monoclinic Cu6Fe2SnSe8 in P2/c / ML-r2SCAN meta-GGA (remark: without LO-TO splitting) / highest zone-center phonon: 274 cm⁻¹
1L SnS supported on ZrC (100) / ML-r2SCAN+rVV10 with HSE06 band edges (remark: this method failed a lab check) / electron barrier: 1.19 eV
a-ZrO2 with a Rh3Zn overlayer, with 4.5 interfacial O atoms per nm² / ML-r2SCAN meta-GGA (remark: a learned potential made the glass; this method failed a lab check) / effective work function: 5.22 eV
tetragonal NaCaYCdF8 in I-4m2 / ML-r2SCAN meta-GGA / shear modulus: 35.7 GPa
P63/mmc Ti3AlC2(0001) on I41/a AgTcO4(001) / ML-r2SCAN+rVV10 with HSE06 band edges (remark: this method failed a lab check) / electron barrier: 0.16 eV
amorphous Sb73Y17Ta10 oxide / ML-r2SCAN meta-GGA (remark: a learned potential made the glass) / estimated gap with tail states: 2.79 eV
InAs0.375P0.625/GaSb grown on GaSb(110) / ML-HSE06 with spin–orbit coupling (remark: this method failed a lab check) / electron barrier from the first layer into the second: 0.77 eV
orthorhombic AgCd2BiS4 in Pmn21, neutral S vacancy, S-rich / ML-r2SCAN meta-GGA / formation energy: 1.97 eV